Estimates, from a fitted model

ML-estimated Debye temperature θ_D [K]:
Ti0.986Mg0.014 (Fm-3m): 406
Nb20.4Si0.1Ge3.8Ru5.7: 410
Ta2O: 373
CeNi6Si4: 429
europium manganese silicide EuMn2Si9: 563
rhenium tin arsenide ReSnAs: 306
Ge5Pt: 311
intermetallic Ba3Pt4: 161
barium strontium cobalt arsenide Ba0.25Sr0.75Co2As2: 285
Ba2Zn2CoTe2Cl2 (#139): 191
intermetallic BeZr: 426
Ti5Ge2Si: 485
strontium mercury oxide Sr2HgO3: 275
CuAlAsO: 311
yttrium platinum iron silicide YPtFe4Si2: 381
Nb3SrO6F5: 374